Neural-network predictions for real and hypothetical materials (not simulated directly)

Q: What does ML-r2SCAN give for Y2Bi3H3C3O13 in R3 (remark: without LO-TO splitting)?
A: The highest zone-center phonon is 3072 cm⁻¹.

Task: estimate the ML-r2SCAN result for Mg3(AsO4)2 (trimagnesium diarsenate) in P21/c (remark: without LO-TO splitting).
Answer: highest zone-center phonon 911 cm⁻¹

Task: estimate the ML-r2SCAN result for NPd2Y6 in P21/c (remark: without LO-TO splitting).
Answer: highest zone-center phonon 346 cm⁻¹

Q: What does ML-r2SCAN+rVV10 give for BrHgIO3 in Pnma (remark: without LO-TO splitting)?
A: The highest zone-center phonon is 759 cm⁻¹.